DyBO3 [P-1] by ML-r2SCAN => static dielectric constant ε0 11
Sr5AgO6 [P1] by ML-HSE06 => estimated VBM–CBM gap 1.7 eV
Ti–Zr–Si–B metallic glass (40 at.% Ti, 22 at.% Zr, 8 at.% Si and 30 at.% B) by ML-r2SCAN (remark: a learned potential made the glass) => formation energy per atom -0.4 eV per atom
Y2GeSe [C2/c] by ML-r2SCAN => resistivity ρ at 300 K 36 μΩ cm
amorphous Si86Al11Zn3 oxide by ML-r²SCAN+rVV10 (remark: a learned potential made the glass) => formation energy per atom -3.0 eV per atom
ZrNiIr2 [P4/mmm] by ML-r²SCAN, quasi-harmonic to first order => r2SCAN-calculated average linear thermal expansivity at T = 300 K 8 ×10⁻⁶ K⁻¹
Se6Ir5Pd2(001) surface [Pmmm] by ML-RPBE => ΔE_ads(COOH) at the RPBE level -0.3 eV
AgHg2GaS4 [P-1] by ML-r2SCAN => average LTC at 300 K excluding isotope scattering, from r2SCAN Boltzmann transport calculations 0.4 W/mK
Rh(111) bonded to corundum-structured Al2O3(11−20) by ML-r²SCAN+rVV10 (remark: this method failed a lab check) => separation work 1.5 J m⁻²
Mn3Si(110) surface [Cmcm] by ML-PBEsol => workfunction 4.4 eV
Cd2InSbO6 [P-1] by ML-r2SCAN => shear modulus 58 GPa
MgSiN2 [Pna2_1], silicon on the nitrogen site by ML-r²SCAN with HSE06 band edges (remark: further charges may be stable) => transition level ε(−/0) measured from the VBM 2.9 eV
ZnO2H2(001) [P2_12_12_1] covered by ZnF2(100) [P4_2/mnm] by ML-r²SCAN+rVV10 (remark: this method failed a lab check) => ideal work of separation (W_sep) 1.4 J m⁻²
Tl7InO12 [R3m] by ML-r2SCAN (remark: without LO-TO splitting) => highest Γ-point phonon frequency 571 cm-1
Zn3GaAlSe6 [R3], magnesium dopant on an aluminum site, under the most favorable growth conditions for the defect by ML-r²SCAN with HSE06 band edges (remark: further charges may be stable) => midgap formation energy 0.2 eV
Mg3Ir on amorphous HfO2 by ML-r2SCAN (remark: a learned potential made the glass) => rigid work of separation 2.0 J m⁻²
YAl3Cu13Si2NiPd [Fmmm] by ML-r2SCAN => shear modulus 60 GPa
a-SiO2/Re3Hf interface by ML-r2SCAN (remark: a learned potential made the glass) => rigid work of separation 2.4 J m⁻²
HgCd2Se2S [Cmc2_1], bromine dopant on a sulfur site by ML-HSE06 (remark: further charges may be stable) => transition level ε(0/+) measured from the VBM 1.2 eV
InGaO3(0001) [P6_3/mmc]/HfO2(010) [Pbca] heterostructure by ML-r²SCAN+rVV10 with HSE06 band edges => hole barrier from InGaO3 into HfO2 0.0 eV
W(110) bonded to NaTaO3(120) by ML-r²SCAN+rVV10 with HSE06 band edges => ΦBn 0.1 eV
Sn3Bi10Sb2Te15 [Fmmm] by ML-r²SCAN+rVV10 => formation energy -0.2 eV per atom
amorphous Al54Si25La21 oxynitride with 38% N by ML-r2SCAN (remark: a learned potential made the glass) => formation energy per atom -2.5 eV per atom
amorphous Ti0.5Dy0.5O1.07N0.46 on Ge by ML-r²SCAN with hybrid band edges (remark: a learned potential made the glass; this method failed a lab check; 4f levels left out) => electron barrier from Ge into Ti0.5Dy0.5O1.07N0.46 1.5 eV
RaTaO3 [Pm-3m] by ML-r²SCAN+rVV10 => shear modulus 108 GPa
Hf6AuSn(111) surface [Pm-3] by ML-r2SCAN => workfunction 3.6 eV
Ag2CdGeTe2Se2 [C2], N on Te's site, in the growth that favours it most by ML-r²SCAN+rVV10 with HSE06 band edges (remark: further charges may be stable) => midgap formation energy 3.2 eV
Ge [P6_3/mmc], isolated Ru solute atom by ML-r2SCAN => solution energy E_sol (elemental solute reference) 1.2 eV
SrSiN2 [P2_1/c], potassium dopant on a strontium site by an ML model of the study of a defect (r²SCAN, against HSE06's band edges, with one trapped carrier's self-interaction removed) (remark: further charges may be stable) => defect formation energy at mid-gap under the most favorable growth conditions 0.2 eV
Al3Ag6P3Se8S4 [P1] by ML-r2SCAN => hole eff. mass 1.5 mₑ
YBiGaAlO6 [P2_1] by ML-r2SCAN => clamped-ion dielectric permittivity ε(∞) 4.9
LiZr2Ir2CuSn2 [R3m] by ML-r²SCAN+rVV10 => bulk modulus B 162 GPa